{"compound": "SiO2-K2O-P2O5-HfO2 glass (molar ratio 53.7:26.2:8.1:12.1)", "method": "ML-r2SCAN", "remark": "a learned potential made the glass", "ε(0)": 6.5}
{"compound": "NaAg3Br6", "space_group": "Cmmm", "method": "ML-r2SCAN+rVV10", "plasma frequency ωp [eV]": 1.9}
{"compound": "4H-SiC covered by BO0.91N0.39", "method": "ML-r2SCAN with hybrid band edges", "remark": "a learned potential made the glass; this method failed a lab check", "ΔEc (insulator relative to the semiconductor) [eV]": 3.4}
{"compound": "RbCu2I3", "space_group": "Cmcm", "method": "ML-r2SCAN+rVV10", "CBM effective mass [m0]": 0.3}
{"compound": "Zr0.86Hf0.14O1.22N0.52 glass", "method": "ML-r2SCAN+rVV10", "remark": "a learned potential made the glass", "Young's modulus (Y) [GPa]": 151}
{"compound": "K5Rb5Ga2Br12", "space_group": "P-1", "method": "ML-r2SCAN+rVV10", "enthalpy of formation [eV/atom]": -1.7}
{"compound": "amorphous Al79Mg21 oxide", "method": "ML-r2SCAN", "remark": "a learned potential made the glass", "estimated electronic gap counting tail states [eV]": 3.9}
{"compound": "ScPd5Si", "space_group": "P4/mmm", "system": "(101) surface", "method": "ML-r2SCAN", "work function Φ [eV]": 4.3}
{"compound": "Al4Se3O", "space_group": "P63mc", "method": "ML-r2SCAN+rVV10, without spin-orbit coupling, over all directions", "CBM effective mass [m0]": 0.5}
{"compound": "AlNbO4(001) with a Ba2SnO4(001) overlayer", "method": "ML-r2SCAN+rVV10", "remark": "this method failed a lab check", "ideal work of separation (W_sep) [J/m^2]": 0.8}
{"compound": "CaSiO3 (monocalcium silicate)", "space_group": "R-3", "system": "scandium atom occupying a calcium lattice site", "method": "ML-HSE06", "remark": "further charges may be stable", "(+1/0) donor level above the valence band [eV]": 6.1}
{"compound": "Ba3CaPa2S9", "space_group": "P-3m1", "method": "ML-r2SCAN+rVV10", "CBM effective mass [m0]": 7}